Estimated by a model fitted to DFT

When Ni₃Si(110)/UO₃(110) is calculated with ML-r2SCAN+rVV10 (remark: this method failed a lab check: work of separation), the work of separation is 2.1 J/m².
We ran ML-r2SCAN+rVV10 on SrAg₅(0001)/TlBr(110) (remark: this method failed a lab check: work of separation) and found that its work of separation is 0.8 J/m².
When Bi₂TeO₆(010)/hexagonal GaN(11-20) is calculated with ML-r2SCAN+rVV10, the work of separation is 2.8 J/m².
We ran ML-r2SCAN+rVV10 on Pm-3m Ba3SnO(100) on Fm-3m TiN(100) and found that its work of separation is 1 J/m².